Estimates, from a fitted model

For each compound: ML-estimated out-of-plane lattice constant [Å]; ML-estimated formation enthalpy [eV/atom]; ML-estimated linear thermal expansion coefficient [10⁻⁶/K]; ML-estimated bulk modulus [GPa]
Mg3TeO5 (No. 129), 7.8 -2.45 11.5 100